Machine-learning estimates for materials that may not exist.

ML-r2SCAN run on SrZn2Te3 in Cc finished: directionally averaged lattice thermal conductivity κl at 300 K for a monoisotopic composition (Peierls–Boltzmann equation, r2SCAN) = 0.7 W m-1 K-1
ML-r2SCAN run on lithium arsenate in Pmn21, at 300 K finished: lattice contribution to thermal conductivity in the isotopically pure limit = 17 W m-1 K-1
ML-r2SCAN run on Ba3ZnIrO6 in C2/c, at 300 K finished: lattice contribution to thermal conductivity in the isotopically pure limit = 2.0 W m-1 K-1
ML-r2SCAN+rVV10 run on Rb2ZnSi4Ge2Se14 in P-4n2, at 300 K finished: lattice contribution to thermal conductivity in the isotopically pure limit = 0.5 W m-1 K-1
ML-r2SCAN run on BeInBS4 in I-4, at 300 K finished: lattice contribution to thermal conductivity in the isotopically pure limit = 12 W m-1 K-1
ML-r2SCAN+rVV10 run on Si3Sb2PtS9 in P-1, at 300 K finished: lattice contribution to thermal conductivity in the isotopically pure limit = 2.0 W m-1 K-1
ML-r2SCAN run on Ga6SeO12 in P-1 finished: directionally averaged lattice thermal conductivity κl at 300 K for a monoisotopic composition (Peierls–Boltzmann equation, r2SCAN) = 7 W m-1 K-1
ML-r2SCAN+U run on Tl2Mo3O12 in R-3, at 300 K finished: lattice contribution to thermal conductivity in the isotopically pure limit = 0.9 W m-1 K-1
ML-r2SCAN+rVV10 run on ZnCaTe2 in Cm, at 300 K finished: lattice contribution to thermal conductivity in the isotopically pure limit = 1.5 W m-1 K-1
ML-r2SCAN+U run on Ca3Al2Ge3O12 in I41/acd, at 300 K finished: lattice contribution to thermal conductivity in the isotopically pure limit = 8 W m-1 K-1
ML-r2SCAN+rVV10 run on zinc chloride in Ibam, temperature: 300 finished: directionally averaged lattice thermal conductivity κl at 300 K for a monoisotopic composition (Peierls–Boltzmann equation, r2SCAN) = 1.4 W m-1 K-1
ML-r2SCAN run on CuSe2O7 in P-1, at 300 K finished: lattice contribution to thermal conductivity in the isotopically pure limit = 1.5 W m-1 K-1
ML-r2SCAN run on LiYGaPN4 in I-4, temperature: 300 finished: directionally averaged lattice thermal conductivity κl at 300 K for a monoisotopic composition (Peierls–Boltzmann equation, r2SCAN) = 10 W m-1 K-1
ML-r2SCAN run on Cs7RbNaAg7F48 in I222 finished: directionally averaged lattice thermal conductivity κl at 300 K for a monoisotopic composition (Peierls–Boltzmann equation, r2SCAN) = 0.5 W m-1 K-1
ML-r2SCAN+rVV10 run on ThSeTe in P4/nmm, at 300 K finished: lattice contribution to thermal conductivity in the isotopically pure limit = 3 W m-1 K-1
ML-r2SCAN run on Cd2SiTe4 in I-4, temperature: 300 finished: directionally averaged lattice thermal conductivity κl at 300 K for a monoisotopic composition (Peierls–Boltzmann equation, r2SCAN) = 2.7 W m-1 K-1